Learned estimates of DFT results for known or invented materials (not calculations):

tetragonal CsAgO(101)/orthorhombic K<sub>2</sub>S<sub>3</sub>(100)
functional: ML-r²SCAN+rVV10 with HSE06 band edges
valence-band offset (CsAgO minus K<sub>2</sub>S<sub>3</sub>): 0.50 eV

a-La<sub>0.8</sub>Al<sub>0.2</sub>O<sub>1.5</sub> deposited on ML WS<sub>2</sub>
functional: ML-r²SCAN with hybrid band edges
remark: a learned potential made the glass; this method failed a lab check
electron barrier height: 3.41 eV

stack with a mixed oxide of europium (50%) and lutetium (50%) between amorphous SiO<sub>2</sub> and amorphous HfO<sub>2</sub> at a coverage of 10.9×10¹⁴ cations/cm²
functional: ML-r2SCAN
remark: a learned potential made the glass; this method failed a lab check; the HfO2 is largely crystalline
V<sub>th</sub> shift: -0.353 V

amorphous Si52Te31Zr17 oxide
functional: ML-r²SCAN+rVV10
remark: a learned potential made the glass
formation energy relative to the pure elements: -2.47 eV/atom

trigonal Y<sub>2</sub>Zr<sub>4</sub>C<sub>3</sub>O<sub>3</sub> (P3m1, #156)
functional: ML-r2SCAN
E<sub>f</sub>: -2.05 eV/atom

monoclinic Cd<sub>2</sub>Sn<sub>2</sub>Sb<sub>3</sub>Bi (C2, #5)
functional: ML-r²SCAN+rVV10
remark: without LO-TO splitting
ω<sub>max</sub>(Γ): 180 1/cm

α-CaF<sub>2</sub>(111) grown on orthorhombic PtO<sub>2</sub>(010)
functional: ML-r²SCAN+rVV10
remark: this method failed a lab check
W<sub>sep</sub>: 1.04 J/m²

tetragonal Dy<sub>2</sub>O<sub>2</sub>Te(101) grown on cubic CeO<sub>2</sub>(111)
functional: ML-r²SCAN+rVV10
remark: this method failed a lab check
W<sub>sep</sub>: 1.09 J/m²

Tm3Al7Zn4 (Pnma)
functional: ML-r²SCAN, quasi-harmonic to first order
average linear CTE at 300 K (r2SCAN): 13.6 ppm/K

a-Nb<sub>2</sub>O<sub>5</sub>-BaO (molar ratio 73.9:26.1)
functional: ML-r²SCAN with HSE06's shift
remark: a learned potential made the glass; this method failed a lab check
estimated optical band gap (Tauc): 4.25 eV

cubic Ba<sub>3</sub>NbS<sub>4</sub> (P-43m, #215), Ba-on-Nb antisite defect
functional: ML-r²SCAN+rVV10 with HSE06 band edges
remark: further charges may be stable
E(+/0) - E<sub>VBM</sub>: 0.42 eV

Mo(110) in contact with berlinite-structured GaPO<sub>4</sub>(01−12)
functional: ML-r²SCAN+rVV10 with HSE06 band edges
n-type Schottky barrier height: 2.47 eV

Co2TlC (P63/mmc), (10-10) surface
functional: ML-PBEsol
work function φ: 4.29 eV

La0.46Si0.41Sr0.09Y0.04OxNy glass (N/(N+O) = 0.15)
functional: an ML model of a learned potential
density ρ: 4.84 g/cc

bilayer of CaI<sub>2</sub>
functional: ML-r²SCAN+rVV10
remark: this method failed a lab check
work of separation W<sub>sep</sub>: 0.163 J/m²

W(110) on Ti2N(110) (anti-rutile structure)
functional: ML-r²SCAN+rVV10
remark: this method failed a lab check
W<sub>sep</sub>: 3.90 J/m²